Task: estimate the ML-r²SCAN with HSE06 band edges result for a ZrZn$_{2}$/silicon (001) Schottky contact (remark: this method failed a lab check).
Answer: electron barrier 0.24 eV

Q: What does ML-r²SCAN with HSE06 band edges give for Ir2P on ZnO(000-1) (remark: this method failed a lab check)?
A: The electron barrier is 0.26 eV.